Rough figures, taken from calculations and perturbed at random.

When the arsenic-carbon pair (As_Si–C_Si) in diamond cubic Si (Fd-3m) is treated with approximate DFT-r2SCAN, the lowest calculated energy vs. the NN pair (charge +1, separation 5.45 Å) is about -0.41 eV.
Q: What is the approximate DFT-r2SCAN lowest calculated energy vs. the NN pair (charge -2, separation 4.74 Å) for the calcium-nitrogen pair (Ca_La–N_O) in rhombohedral perovskite LaAlO3? A: -0.13 eV.
The table lists the approximate DFT-r2SCAN lowest calculated energy vs. the NN pair (charge -2, separation 4.23 Å) for the beryllium-nitrogen pair (Be_Ga–N_O) in monoclinic Ga2O3 as about -0.4 eV.
The approximate DFT-r2SCAN lowest calculated energy vs. the NN pair (charge +2, separation 4.76 Å) for the fluorine-fluorine pair (F_O–F_O) in ordered Hf0.5Zr0.5O2 (Pc, ordered alloy) is -0.08 eV.
